Estimated by a model fitted to DFT

B32 LiGa(110)/half-Heusler NbFeSb(110) stack
functional: surrogate r2SCAN+rVV10
remark: this method failed a lab check: work of separation
W_sep: 2.75 J/m2

Fm-3m Cu(100) on I4/mcm Cr5B3(001)
functional: surrogate r2SCAN+rVV10
W_sep: 4.04 J/m2

tetragonal WB(112)/monoclinic Co2Al9(001) stack
functional: surrogate r2SCAN+rVV10
W_sep: 3.62 J/m2

tetragonal InGaAs2(001) [zincblende (100)]/hexagonal InN(10-10) stack
functional: surrogate r2SCAN+rVV10
W_sep: 1.54 J/m2

face-centered cubic Rh(100)/monoclinic MoO2(100) stack
functional: surrogate r2SCAN+rVV10
W_sep: 2.17 J/m2

TiAl3-type NbGa3(112)/4H SiC(11-20) stack
functional: surrogate r2SCAN+rVV10
remark: this method failed a lab check: work of separation
W_sep: 2.61 J/m2

cubic BaO(100)/monoclinic As2Te3(001) stack
functional: surrogate r2SCAN+rVV10
W_sep: 0.56 J/m2

I4/mmm Bi2O2Se(103) on R-3m RbLaS2(10-11)
functional: surrogate r2SCAN+rVV10
W_sep: 0.86 J/m2

tetragonal TiAl(110)/cubic NaCl(100) stack
functional: surrogate r2SCAN+rVV10
remark: this method failed a lab check: work of separation
W_sep: 0.75 J/m2

cubic CoCr2O4(110)/orthorhombic CaZrO3(001) stack
functional: surrogate r2SCAN+rVV10
W_sep: 2.71 J/m2

tetragonal Fe2B(211)/tetragonal Bi2O2Se(103) stack
functional: surrogate r2SCAN+rVV10
remark: this method failed a lab check: work of separation
W_sep: 1.58 J/m2

MnP-type PtSi(111)–Pd(111) interface
functional: surrogate r2SCAN+rVV10
remark: this method has passed no lab check, and failed one on pairs that react
W_sep: 3.51 J/m2

P4/mbm Hf3Ge2(111) on Pna21 ZnSiN2(100)
functional: surrogate r2SCAN+rVV10
remark: this method failed a lab check: work of separation
W_sep: 3.03 J/m2

cubic YZn(100)/hexagonal CdS(10-10) stack
functional: surrogate r2SCAN+rVV10
remark: this method failed a lab check: work of separation
W_sep: 2.04 J/m2

hexagonal WB2(10-12)/wurtzite-stannite Cu2ZnSiS4(010) stack
functional: surrogate r2SCAN+rVV10
remark: this method failed a lab check: work of separation
W_sep: 1.25 J/m2

V(110) on B-ended ScB2(11−21) (aluminium diboride structure)
functional: surrogate r2SCAN+rVV10
remark: this method has passed no lab check, and failed one on pairs that react
W_sep: 5.3 J/m2